Predictions of a model fitted to DFT for possibly hypothetical materials

ML-r2SCAN run on amorphous SiO2/HfO2 with an oxide layer of 75% Ta and 25% Be (remark: a learned potential made the glass; this method failed a lab check; the HfO2 is largely crystalline) finished: ΔVT = -0.07 V
ML-r2SCAN run on amorphous SiO2/HfO2 with an oxide layer of 75% Tc and 25% Ba (remark: a learned potential made the glass; this method failed a lab check; the HfO2 is largely crystalline) finished: ΔVT = -0.65 V
ML-r2SCAN run on a-SiO2/(Pb,Al)Ox/a-HfO2 (Pb:Al = 75:25 in the interlayer) (remark: a learned potential made the glass; this method failed a lab check; the HfO2 is largely crystalline) finished: ΔVT = -0.75 V
ML-r2SCAN run on a-SiO2/(Li,Ho)Ox/a-HfO2 (Li:Ho = 75:25 in the interlayer) (remark: a learned potential made the glass; this method failed a lab check; the HfO2 is largely crystalline) finished: ΔVT = -0.76 V
ML-r2SCAN run on a-SiO2/(Al,B)Ox/a-HfO2 (Al:B = 75:25 in the interlayer) (remark: a learned potential made the glass; this method failed a lab check; the HfO2 is largely crystalline) finished: ΔVT = 0.14 V
ML-r2SCAN run on a-SiO2/(Pb,La)Ox/a-HfO2 (Pb:La = 75:25 in the interlayer) (remark: a learned potential made the glass; this method failed a lab check; the HfO2 is largely crystalline) finished: ΔVT = -0.85 V
ML-r2SCAN run on amorphous SiO2/HfO2 with an oxide layer of Sr (remark: a learned potential made the glass; this method failed a lab check; the HfO2 is largely crystalline) finished: ΔVT = -1.15 V
ML-r2SCAN run on a-SiO2/(Th,Ta)Ox/a-HfO2 (Th:Ta = 75:25 in the interlayer) (remark: a learned potential made the glass; this method failed a lab check; the HfO2 is largely crystalline) finished: ΔVT = -0.33 V
ML-r2SCAN run on a-SiO2/(Al,Lu)Ox/a-HfO2 (Al:Lu = 50:50 in the interlayer) (remark: a learned potential made the glass; this method failed a lab check; the HfO2 is largely crystalline) finished: ΔVT = -0.09 V
ML-r2SCAN run on a-SiO2/(B,Ho)Ox/a-HfO2 (B:Ho = 50:50 in the interlayer) (remark: a learned potential made the glass; this method failed a lab check; the HfO2 is largely crystalline) finished: ΔVT = -0.24 V
ML-r2SCAN run on a-SiO2/(Ba,Na)Ox/a-HfO2 (Ba:Na = 50:50 in the interlayer) (remark: a learned potential made the glass; this method failed a lab check; the HfO2 is largely crystalline) finished: ΔVT = -1.50 V
ML-r2SCAN run on a-SiO2/(Pb,P)Ox/a-HfO2 (Pb:P = 75:25 in the interlayer) (remark: a learned potential made the glass; this method failed a lab check; the HfO2 is largely crystalline) finished: ΔVT = -0.86 V
ML-r2SCAN run on a-SiO2/(Tc,Lu)Ox/a-HfO2 (Tc:Lu = 75:25 in the interlayer) (remark: a learned potential made the glass; this method failed a lab check; the HfO2 is largely crystalline) finished: ΔVT = -0.19 V
ML-r2SCAN run on a-SiO2/(Ce,Ga)Ox/a-HfO2 (Ce:Ga = 50:50 in the interlayer) (remark: a learned potential made the glass; this method failed a lab check; the HfO2 is largely crystalline) finished: ΔVT = -0.28 V
ML-r2SCAN run on a-SiO2/(Al,Ga)Ox/a-HfO2 (Al:Ga = 50:50 in the interlayer) (remark: a learned potential made the glass; this method failed a lab check; the HfO2 is largely crystalline) finished: ΔVT = 0.17 V
ML-r2SCAN run on a-SiO2/(Dy,Ge)Ox/a-HfO2 (Dy:Ge = 75:25 in the interlayer) (remark: a learned potential made the glass; this method failed a lab check; the HfO2 is largely crystalline) finished: ΔVT = -0.31 V